These calculated values have been blurred a little, so none is exact

Q: What does approximate DFT (r2SCAN) give for migration of the Be<sub>Cd</sub>–Va<sub>Cd</sub> pair in zinc-blende CdTe (2- charge state) (remark: The lowest form's or the saddle's largest moves, in the smaller cell and then in HSE06, add up to over 0.8 Å, so HSE06's value is less sure)?
A: The migration barrier in all three dimensions is 2 eV.

Q: What does approximate hybrid DFT (HSE06) give for a nearest-neighbor O<sub>i</sub>–Zr<sub>Y</sub> pair in cubic Y<sub>2</sub>O<sub>3</sub>?
A: The association energy (energy released on pairing) for (Zr<sub>Y</sub>-O<sub>i</sub>)<sup>-</sup> from Zr<sub>Y</sub><sup>+</sup> + O<sub>i</sub><sup>2-</sup> is 0.57 eV.

Q: What does approximate hybrid DFT (HSE06) give for S on O's site next to interstitial F in alpha-quartz SiO2 [P3221] (remark: S_O–F_i(+3) can rearrange into a lower defect; S_O–F_i(+3) may not be converged; the host may rearrange around S_O–F_i(+3))?
A: The ε(3+/+) − E<sub>v</sub> is 0.57 eV.

Q: What does approximate hybrid DFT (HSE06) give for a nearest-neighbor Va<sub>O</sub>–Lu<sub>Hf</sub> pair in monoclinic HfO<sub>2</sub>?
A: The ε(-/2-) − E<sub>v</sub> is 5.19 eV.

Task: estimate the approximate hybrid DFT (HSE06) result for a nearest-neighbor Va<sub>Si</sub>–Ga<sub>Si</sub> pair in 4H-SiC (remark: Ga_Si–v_Si(-4) may not be converged; Ga_Si–v_Si can rearrange into a lower defect; v_Si can rearrange into a lower defect).
Answer: association energy (energy released on pairing) for (Ga<sub>Si</sub>-Va<sub>Si</sub>)<sup>4-</sup> from Ga<sub>Si</sub><sup>-</sup> + Va<sub>Si</sub><sup>3-</sup> -1.14 eV

Task: estimate the approximate hybrid DFT (HSE06) result for a nearest-neighbor C<sub>Si</sub>–C<sub>N</sub> pair in β-Si<sub>3</sub>N<sub>4</sub>.
Answer: association energy (energy released on pairing) for neutral defects 0.64 eV

Q: What does approximate hybrid DFT (HSE06) give for a nearest-neighbor Si<sub>Al</sub>–Mg<sub>Al</sub> pair in sapphire (Al<sub>2</sub>O<sub>3</sub>)?
A: The association energy (energy released on pairing) for (Mg<sub>Al</sub>-Si<sub>Al</sub>)<sup>+</sup> from Mg<sub>Al</sub><sup>0</sup> + Si<sub>Al</sub><sup>+</sup> is -0.03 eV.

Q: What does approximate DFT (r2SCAN) give for S migration by the interstitial mechanism in Ga2O3 [C2/m] (β-phase, charge 0)?
A: The migration energy barrier along the [0 1 0] direction is 0.37 eV.

Task: estimate the approximate hybrid DFT (HSE06) result for a nearest-neighbor C<sub>N</sub>–Be<sub>B</sub> pair in c-BN.
Answer: association energy (energy released on pairing) for neutral defects 2.11 eV

Task: estimate the approximate hybrid DFT (HSE06) result for a nearest-neighbor Va<sub>Ga</sub>–Si<sub>Ga</sub> pair in ZB GaAs (remark: v_Ga can rearrange into a lower defect).
Answer: association energy (energy released on pairing) for E<sub>F</sub> at the CBM 0.98 eV

Task: estimate the approximate hybrid DFT (HSE06) result for a nearest-neighbor N<sub>Si</sub>–Au<sub>Si</sub> pair in Si-I.
Answer: association energy (energy released on pairing) for (Au<sub>Si</sub>-N<sub>Si</sub>)<sup>0</sup> from Au<sub>Si</sub><sup>0</sup> + N<sub>Si</sub><sup>0</sup> 1.87 eV

Q: What does approximate hybrid DFT (HSE06) give for a nearest-neighbor Nb<sub>Zr</sub>–Ge<sub>Zr</sub> pair in monoclinic ZrO<sub>2</sub>?
A: The association energy (energy released on pairing) for (Ge<sub>Zr</sub>-Nb<sub>Zr</sub>)<sup>3-</sup> from Ge<sub>Zr</sub><sup>2-</sup> + Nb<sub>Zr</sub><sup>-</sup> is 0.06 eV.